Read every value below as a machine-learned estimate of what the stated method would give, not as a calculation or measurement. Some random noise has been added.

In this work, the segregation energy (best interface site versus semiconductor bulk, negative values favour pile-up) for C on a host lattice site where VIr meets SiGe(001) (remark: an idealized interface) at the estimated r2SCAN level is 0.1 eV.
With estimated r2SCAN, the interfacial segregation energy for an interstitial Mn atom sitting between the Yb film and the SiGe(001) surface (remark: an idealized interface) is about -3.13 eV.
The estimated r2SCAN value of the segregation energy per dopant atom for an interface between Ru and Si(111) containing interstitial Pt (remark: an idealized interface) is -1.9 eV.
For the interfacial segregation energy (energy at the preferred interface site, taking the semiconductor interior as zero) of one Ru atom in an interstitial position at the plane of contact between Au and Si(110) (remark: an idealized interface), estimated r2SCAN yields -1.57 eV.
Density functional theory with estimated r2SCAN puts the minimum segregation energy (interface minus semiconductor interior, at the most favourable site) for an interface between Zr2Si and SiGe(110) containing B at a site normally held by Si (remark: an idealized interface) at -1.0 eV.
At the estimated r2SCAN level, the bulk-to-interface segregation energy for Au at an interstitial site at the boundary between Si(110) and a film of Y (hcp) (remark: an idealized interface) is -3.94 eV.
Estimated r2SCAN segregation energy (negative when the best interface site is more stable than a site inside the semiconductor) for one Ni atom in an interstitial position placed at the amorphous In0.8Nb0.2O1.7-on-Si(001) interface (remark: an idealized interface; a learned potential made the glass): -0.6 eV.
The segregation energy (negative when the best interface site is more stable than a site inside the semiconductor) that estimated r2SCAN assigns to an interface between VRh and Ge(001) containing interstitial Pt (remark: an idealized interface) is -1.7 eV.
Result for the YPt3/Ge(110) interface with a single Fe interstitial (remark: an idealized interface), estimated r2SCAN level, interface segregation energy: -1.9 eV.
Our estimated r2SCAN estimate of the bulk-to-interface transfer energy (dopant energy at the best interface site minus that in the semiconductor) for substitutional N in the interfacial region of Hf2Cu (relaxed from COD 1524980)/Si(001) (remark: an idealized interface) is -3.35 eV.
According to estimated r2SCAN, the minimum segregation energy (interface minus semiconductor interior, at the most favourable site) for the Cl_i defect at the junction of Mg and Si(001) (remark: an idealized interface) equals -2.8 eV.
For Ag at an interstitial site at the W/Si(111) interface (remark: an idealized interface), we find the estimated r2SCAN interface segregation energy to be -1.17 eV.
According to estimated r2SCAN, the segregation energy for N on the Ge sublattice at the Ge(110) face beneath a layer of PtSi (MnP type) (remark: an idealized interface) equals -2.24 eV.
We report the estimated r2SCAN bulk-to-interface segregation energy for a single Au interstitial placed at the Nb6C5-on-Si(111) interface (remark: an idealized interface) as -3.0 eV.
We consider Sn at a site normally held by Si at the buried interface of ScB2-covered Si(001) (remark: an idealized interface), for which the estimated r2SCAN segregation energy (negative when the best interface site is more stable than a site inside the semiconductor) is -0.1 eV.
Within the estimated r2SCAN approximation, the dopant segregation energy for substitutional P on the Si site placed at the Gd (hcp)-on-SiGe(110) interface (remark: an idealized interface) takes the value about -1.5 eV.
